Machine-learning estimates for possibly hypothetical materials (not calculations).

At the ML-r2SCAN level, Bi2Ho5 (C2/c) (remark: 4f levels left out) shows a predicted Eg (with SOC) of 0.00 eV. At the ML-r2SCAN level, In3PtIr2Y3 (P-62m) shows a predicted Eg (with SOC) of 0.00 eV.